Q: What does ML-r2SCAN with spin–orbit coupling give for CsScZn2Cl8 (space group R-3)?
A: The spin splitting ΔCB is 0.0 meV.

Q: What does ML-HSE06 give for NaBiGe3S5 (space group R-3m)?
A: The estimated smallest direct band-gap energy Eg,dir is 1.25 eV.